{"compound": "Ga₂HgS₄", "space_group": "I-42d", "method": "ML-hybrid DFT (HSE06)", "predicted band gap [eV]": 2.58}
{"compound": "Au₃Ba₄Zn", "space_group": "Pmm2", "system": "(001)-oriented surface", "method": "ML-RPBE", "adsorption energy of CH3 by RPBE [eV]": 0.70}
{"compound": "ordered Hg₀.₄Zn₀.₆S", "space_group": "Imm2", "system": "zinc vacancy (Va_Zn) diffusion, ion charge: 3, path: the easiest", "method": "ML-r2SCAN+rVV10 on a learned potential's paths", "migration barrier [eV]": 1.16}
{"compound": "Tl(0001) on ZrO2-ended BaZrO3(001) (cubic perovskite structure)", "method": "ML-r2SCAN+rVV10", "remark": "this method failed a lab check", "work of separation [J/m²]": 0.59}